Surrogate-model predictions

surrogate r²SCAN+rVV10 run on hexagonal Mg(10-10) grown on hexagonal Hf₅Ge₃(0001) finished: work of separation (WoS) = 2.14 J m⁻²
surrogate r²SCAN+rVV10 run on P63/mmc Ti2AlC(0001) on P63/mmc Re(0001) finished: work of separation (WoS) = 5.32 J m⁻²
surrogate r²SCAN+rVV10 run on Cu(001) in contact with C-terminated Ti₃AlC(111) (remark: this method has passed no lab check, and failed one on pairs that react) finished: interfacial cleavage energy = 3.48 J m⁻²
surrogate r²SCAN+rVV10 run on orthorhombic Cu₃Al(001) grown on cubic TiRe(100) finished: work of separation (WoS) = 4.08 J m⁻²
surrogate r²SCAN+rVV10 run on Pnnm RuAs2(010) on P63/mmc K3Sb(0001) finished: work of separation (WoS) = 0.69 J m⁻²
surrogate r²SCAN+rVV10 run on orthorhombic ScGe(010) grown on cubic RbBr(100) (remark: this method failed a lab check: work of separation) finished: work of separation (WoS) = 0.29 J m⁻²
surrogate r²SCAN+rVV10 run on tetragonal Mo₂N(001) grown on tetragonal AgLaOS(102) (remark: this method failed a lab check: work of separation) finished: work of separation (WoS) = 1.65 J m⁻²
surrogate r²SCAN+rVV10 run on tetragonal Ti₄O₅(001) grown on cubic Rh(100) finished: work of separation (WoS) = 3.76 J m⁻²